Estimates, from a fitted model

For each compound: ML-estimated Young modulus [GPa]; ML-estimated enthalpy of formation [eV/atom]
Pb0.59Bi0.41 intermetallic (P6_3/mmc), 31.0 -0.06
Ga1 Mo1 Si1, 292 -0.35
magnesium hydride Mg3H2 (P-3m1), 62 -0.11
Ti0.42Mo0.58C, 497 -0.55
Ti0.44Ta0.48V0.08C0.49Ge0.51, 265 -0.69
F4 N1 Nb1 Ti4, 185 -2.35
Ag2Se0.9O0.1, 35.1 -0.13
B2 Ru5 Si1 (I4/mcm), 324 -0.33
niobium vanadium carbide Nb0.4V0.6C, 485 -0.62
vanadium monohydride, 205 -0.20
titanium gallium silicide TiGa0.47Si1.53, 246 -0.57
Zn6Sn1.2Ge0.8Si, 94 -0.04
titanium vanadium zirconium nitride Ti2V2Zr3N, 163 -0.58
magnesium palladium phosphide Mg2Pd3P, 133 -0.75
rubidium holmium vanadium oxide Rb3HoV2O8, 64 -2.74
Cu6Ni16Ga7 intermetallic, 193 -0.30
Er2Yb2Lu2Ge6O21, 168 -2.91
HfNbTaTi0.5Y0.5ZrC5, 419 -0.88
Zr0.29Ti0.71B2, 554 -1.08
SrCo5 intermetallic, 117 0.05
ruthenium silicide RuSi2, 274 -0.50
Co2AlIr intermetallic, 219 -0.38
Al3Co2 intermetallic, 224 -0.47
Ta0.11Ti0.65Nb0.024V0.216C, 467 -0.86
Ge0.2In0.8, 22.6 -0.03
HfCu2 intermetallic, 138 -0.18
Ga3SnAg3S8, 50.1 -0.62
barium magnesium molybdenum phosphide Ba6Mg3MoP8, 66 -1.05
Pd0.88Au0.12 intermetallic (Fm-3m), 139 -0.04
Mg3Ir2 (P-3m1), 115 -0.32
CdCuTm4 intermetallic (F-43m), 75 -0.28
B1 H11 K4 Zn2, 26.8 -0.30